Machine-learning estimates, not calculations

Calculations on the N_O-Be_i complex in InGaZnO4 (P2/m) (an ordered alloy) with surrogate HSE06 yield a binding energy (positive if they attract) (between neutral defects) of 2.45 eV.
With estimated HSE06, we obtain for a complex of calcium replacing a scandium atom and silicon on the scandium site in bixbyite Sc2O3 a complex binding energy for total charge 0 of 0.53 eV.